Neural-network predictions for materials that may not exist (not simulated directly).

Sr4Sn2ZnAl (R-3m) / ML-r2SCAN / abs. cross section per particle volume (small sphere in water, 400–700 nm): 21 μm²/μm³
strontium iridium germanide SrIr₄Ge₆ (I4̄2m, No. 121) / ML-r2SCAN / abs. cross section per particle volume (small sphere in water, 400–700 nm): 7.5 μm²/μm³
film of orthorhombic Cr₃C₂(001) on orthorhombic Nb₃B₄(001), coincidence cell 3 / ML-r2SCAN+rVV10 / contact potential: 0.7 eV
Rb₂Li₂SiO₄ (P6₃/mmc, No. 194) / ML-r2SCAN / highest polar longitudinal optical phonon frequency: 971 cm^-1
glassy Si₃₀B₇₀ (2.521 g/cm3) / ML-r2SCAN+rVV10 (remark: a learned potential made the glass) / bond length averaged over all bonds: 1.93 angstrom
film of orthorhombic PtSi(100) on orthorhombic BaMgF₄(010) / ML-r2SCAN+rVV10 / potential step due to the interface dipole: 1.4 eV
Mn₃Cr₃Si₂O₁₆ (Cm, No. 8) / ML-r2SCAN+U shifted to the HSE06 gap / n(589 nm): 2.7
LaNiAl3O7 (Cmme), at 300 K / ML-r2SCAN+U / phonon thermal conductivity: 4 W/m-K